Estimated by a model fitted to DFT

Bi(0001) on top of TiTe₂(0001)
functional: surrogate r2SCAN+rVV10
interfacial work of separation: 0.37 J/m²

WSe₂(0001) on top of K₃P(101̄0)
functional: surrogate r2SCAN+rVV10
interfacial work of separation: 0.34 J/m²